ZnTiS3O12 (space group R3c, #161) by ML-r2SCAN → hole mass 7.2 m_e
amorphous Ge39As13Te21Se27 by ML-r2SCAN (remark: a learned potential made the glass) → static dielectric constant 19.1
a-GeAsPSe (atomic ratio Ge:As:P:Se = 31:8:5:56) by ML-r2SCAN+rVV10 (remark: a learned potential made the glass) → Young's modulus 20.7 GPa
BL Sr3Si4O10(OH)2 by ML-r2SCAN+rVV10 (remark: this method failed a lab check) → work of separation 0.327 J/m²
a-Al20.2Si12.7Y4.5O62.5 by ML-r2SCAN (remark: a learned potential made the glass) → static dielectric constant 7.7
In5AgSe8 (space group P-42m, #111) by ML-r2SCAN and r2SCAN+rVV10 → electronic permittivity 7.36
stack with a mixed oxide of neodymium (50%) and tantalum (50%) between amorphous SiO2 and amorphous HfO2 by ML-r2SCAN (remark: a learned potential made the glass; this method failed a lab check; the HfO2 is largely crystalline) → threshold shift -0.300 V
C18H14BrNO2S (space group P-1) by ML-HSE06 → predicted band gap 3.65 eV
BaTeO3 (space group Pnma, #62), native oxygen interstitial by ML-r2SCAN+rVV10 with HSE06 band edges (remark: further charges may be stable) → transition level above valence band (0/-1) 2.21 eV
YScO3/LaAl0.5In0.5O3 heterostructure, pseudomorphic on AgNbO3(001) by an ML model of a dielectric-dependent hybrid + SOC (remark: this method failed a lab check) → electron barrier from the first layer into the second -0.43 eV
AuAg3In2Ti4 (space group Im-3m, #229) by ML-r2SCAN → energy of formation -0.13 eV/atom
Ti5In2N4 (space group P-3m1, #164), neutral nitrogen monovacancy, N-rich limit by ML-r2SCAN → defect formation energy 3.34 eV
SnTa4B2As (space group P-6m2, #187) by ML-r2SCAN → bulk modulus 192 GPa
I41/amd YPO4(100) on Fd-3m Si(111), fit 2 by ML-r2SCAN+rVV10 with HSE06 band edges → valence offset (film less substrate) -4.67 eV
ScZr9Al2 (space group P4/mmm), (113) surface by ML-r2SCAN → work function 3.85 eV
GaAs/Ge0.9375Sn0.0625 heterostructure, pseudomorphic on GaAs(001) by ML-HSE06 + SOC (remark: this method failed a lab check) → hole barrier from the first layer into the second -0.71 eV
Ti2CBi (space group Pmmn, #59) by ML-r2SCAN+rVV10 → predicted band gap 0.00 eV
(001)-oriented Ti3ZnO7 surface (space group P21/m, #11) by ML-r2SCAN → ionization energy 7.04 eV
Y2MgSiN4 (space group Cmc21, #36) by ML-r2SCAN → electronic permittivity by r2SCAN 6.01
Sb3P6TeO24 (space group R3, #146) by ML-r2SCAN (remark: without LO-TO splitting) → top optical phonon 1206 cm-1
amorphous Ge67Bi21Cu12 oxide by ML-r2SCAN+rVV10 (remark: a learned potential made the glass) → Young's modulus 49.8 GPa
a-GeTeSe (atomic ratio Ge:Te:Se = 37:39:24) by ML-r2SCAN+rVV10 (remark: a learned potential made the glass) → formation energy -0.03 eV/atom
UMnGa5 (space group Pm), (001) surface by ML-r2SCAN → surface energy 1.13 J/m2
(110)-oriented Pa14Ba4O23 surface (space group Fmm2, #42) by ML-r2SCAN → work function 2.47 eV